Estimates for ideal, clean interfaces

## Pnma PtGe(001) on F-43m AlAs(100)
surrogate r²SCAN+rVV10 results
remark: this method failed a lab check: work of separation
interfacial work of separation: 1.9 J/m2

## Pm-3n Nb3Pt(110) on Fm-3m K2Se(110)
surrogate r²SCAN+rVV10 results
remark: this method failed a lab check: work of separation
interfacial work of separation: 1.3 J/m2

## MnPt (001)/BaS (100) junction
surrogate r²SCAN+rVV10 results
remark: this method failed a lab check: work of separation
interfacial work of separation: 1 J/m2

## Fm-3m Ir(110) on P63mc CuI(10-10)
surrogate r²SCAN+rVV10 results
remark: this method failed a lab check: work of separation
interfacial work of separation: 2.3 J/m2

## Nb3Se4 (10-10)/Rb2PtCl6 (110) junction
surrogate r²SCAN+rVV10 results
remark: this method failed a lab check: work of separation
interfacial work of separation: 1 J/m2

## NbSi2 (0001)/ZrIr3 (100) junction
surrogate r²SCAN+rVV10 results
interfacial work of separation: 5.4 J/m2

## Pm-3m LaCd(110) on P21/m MoTe2(001)
surrogate r²SCAN+rVV10 results
interfacial work of separation: 1.3 J/m2

## Ga7Te10 (01-12)/Cu2O (110) junction
surrogate r²SCAN+rVV10 results
interfacial work of separation: 1.1 J/m2

## Zr (0001)/ZrSi2 (001)
surrogate r²SCAN+rVV10 results
remark: this method has passed no lab check, and failed one on pairs that react
interfacial work of separation: 3.9 J/m2

## SrTiO3 (100)/Ca2PI (10-14) junction
surrogate r²SCAN+rVV10 results
interfacial work of separation: 1 J/m2

## SrHg (110)/NdOCl (001) junction
surrogate r²SCAN+rVV10 results
remark: this method failed a lab check: work of separation
interfacial work of separation: 0.5 J/m2

## Rh (111)/S-terminated Ti2SC (0001)
surrogate r²SCAN+rVV10 results
remark: this method has passed no lab check, and failed one on pairs that react
interfacial work of separation: 2.3 J/m2